According to ML-DFT (r2SCAN), a (001)-oriented Ag₂TaPO₆ surface (C2/m) has an E_vac − E_VBM of 5.83 eV.
According to ML-DFT (r2SCAN), As/V site exchange in Na₂VO₂(AsO₄) (P1̄) (charge: 0) has a ΔE for site exchange of a nearby atom pair of 1.07 eV.
At the ML-DFT (r2SCAN) level, W2AlB6 (Cmcm) shows a shear elastic modulus of 198 GPa.
According to ML-OFR2, Sc₃HfOs₈ (I4mm) has a heat of formation of -0.28 eV atom⁻¹.
According to ML-DFT (r2SCAN), MgAg₂Hg (I4̄m2) has an intrinsic resistivity at 300 K of 5.5 micro-ohm cm.
According to ML-r2SCAN and r2SCAN+rVV10, KSbP₂S₆ (P2₁) has a high-frequency relative permittivity of 5.36.
At the ML-DFT (r2SCAN) level, amorphous Fe56Zr21Ni17Y6 (remark: a learned potential made the glass; the modulus is about 15% above a fully relaxed glass's) shows a Young's modulus of elasticity of 102 GPa.
At the ML-r2SCAN+rVV10 level, amorphous In₀.₆₂Si₀.₃₂W₀.₀₆O₁.₇₅ (remark: a learned potential made the glass) shows a volumetric mass density of 5.48 g/cm3.
According to ML-DFT (r2SCAN), Sc₃Ir₂Sn (P4/mmm) has a plasma frequency ω_p of 4.17 eV.
According to an ML model of a learned potential, amorphous Si63La21Al16 oxide has a volumetric mass density of 3.21 g/cm3.
According to ML-DFT (r2SCAN), a (001)-oriented HfAg₅Bi₂ surface (I4/mmm) has an electron work function of 4.20 eV.
According to ML-r2SCAN+rVV10, the BaMoO₃(100) [Pm3̄m]/AgScSe₂(101̄4) [P3̄m1] interface (remark: this method failed a lab check) has a W_sep of 1.29 J/m^2.